Estimates, from a fitted model

# ML-estimated Debye characteristic temperature [K]; ML-estimated coefficient of thermal expansion [10⁻⁶/K]; ML-estimated average volume per atom [Å³]; ML-estimated thermal conductivity [W/(m K)]; ML-estimated formation enthalpy per atom [eV atom⁻¹]
CrAs0.2Sb0.8, 320 11.8 18.80 6.4 -0.10
Al8 Pt1 Y2, 430 12.8 18.63 24.4 -0.58
Al1 Fe3 Y3 (space group Cmcm, No. 63), 300 12.0 20.1 2.25 -0.20
SmNi2Ge, 280 12.7 16.71 13.2 -0.64
Ni6Mo6Ge, 460 8.8 13.00 9.0 -0.16
MnPt1.29Pd3.71P, 250 12.6 14.61 19.9 -0.46
Ge2 O7 Sm2, 440 6.7 13.20 2.56 -2.9
Dy4 Ga1 Pd1, 200 12.7 25.4 1.54 -0.60
F5 Hf1 Tl1, 210 17.9 15.47 0.89 -3.4
Pb0.55Sn0.45Se0.7Te0.3, 190 20.5 29.5 0.78 -0.43
Ge2 K1, 230 27.2 27.3 7.3 -0.20
Bi2 O1 Si4, 230 10.6 22.4 2.85 -0.31
Ge0.9Si0.1O2, 420 8.2 12.76 8.0 -2.1
V0.1Pt0.9, 260 9.6 14.82 29.6 -0.14
O1 P2, 310 15.8 19.51 13.3 -0.9
B2 Nb1 Rh2 (space group Cc, No. 9), 400 8.0 11.14 15.7 -0.60
Cl1 Co2 Na3 O3, 330 20.7 14.94 3.31 -1.6
Eu1 Ni2 Si2, 330 12.8 15.84 19.9 -0.70
Bi2 Na1, 120 26.9 31.0 22.8 -0.24
EuRuAl, 240 12.3 20.5 10.1 -0.47
BiCu0.4Te2, 140 15.3 31.2 0.90 -0.19
K3LiAs2O7 (space group C2221), 320 25.3 15.62 1.25 -2.0
Fe1 La1 Si2, 420 11.9 18.20 3.58 -0.63
In6 Lu1 V6 (space group P6/mmm, No. 191), 350 11.0 18.16 4.07 -0.15